A fitted model's guesses (not first-principles results)

We ran ML-r2SCAN+U on Cu2PdGeO5 (space group Pna21, No. 33) and found that its predicted band gap is 1.05 eV.
We ran ML-r2SCAN+rVV10 with HSE06 band edges on the PdTe2/BiOCl monolayer junction (remark: this method failed a lab check) and found that its electron barrier is 0.11 eV.
When amorphous SiZrOxNy (Si:Zr = 82:18, O:N = 47:53) is calculated with ML-r2SCAN with HSE06's shift (remark: a learned potential made the glass; this method failed a lab check), the predicted Tauc gap is 3.73 eV.
When C6H8N4S (space group C2/c) is calculated with ML-HSE06, the predicted band gap is 3.97 eV.
When ZrMo2N4 (space group P1, No. 1) is calculated with ML-HSEsol, the formation energy is -0.97 eV/atom.
We ran ML-r²SCAN on SrAlSiN3 (space group P21, No. 4) and found that its mean electron effective mass is 0.83 m_e.
We ran ML-r²SCAN on Li2MgZnP2 (space group I-42d) and found that its predicted band gap is 1.77 eV.
When a Si substitutional on vanadium (Si_V) in LaVO4 (space group I41/amd, No. 141) is calculated with an ML model of the study of a defect (r2SCAN, against HSE06's band edges, with one trapped carrier's self-interaction removed) (remark: further charges may be stable), the defect's formation energy in mid-gap, under the growth that favours it is 0.52 eV.